compound & method & predicted first layer's gap [eV] \\
\hline
Al$_{0.0625}$Ga$_{0.9375}$N/zinc oxide on a (0001) AlN substrate & ML-HSE06 with spin–orbit coupling & 3.27 \\